Machine-learning estimates, not calculations

Pd3Sn (100) [Pm-3m]/Ti2O (01-11) [P-3m1] junction by estimated r2SCAN+rVV10 → work of separation W_sep 3.8 J/m^2
SrPd2 (110) [Fd-3m]/WC (10-11) [P-6m2] junction by estimated r2SCAN+rVV10 → work of separation W_sep 3.4 J/m^2
NaF (100) [Fm-3m]/Te (10-10) [P3121] junction by estimated r2SCAN+rVV10 → work of separation W_sep 0.2 J/m^2
V (110) [Im-3m]/Zr2Si (211) [I4/mcm] junction by estimated r2SCAN+rVV10 → work of separation W_sep 4 J/m^2
Pnma Ir2Si(001) on Cmcm NiB(110) by estimated r2SCAN+rVV10 → work of separation W_sep 3.9 J/m^2
NbRu (110) [P4/mmm]/VNi3 (001) [I4/mmm] junction by estimated r2SCAN+rVV10 → work of separation W_sep 5.2 J/m^2
YZn (100) [Pm-3m]/K (100) [Im-3m] junction by estimated r2SCAN+rVV10 → work of separation W_sep 0.9 J/m^2
ZnTe (110) [F-43m]/Li2CN2 (101) [I4/mmm] junction by estimated r2SCAN+rVV10 → work of separation W_sep 0.3 J/m^2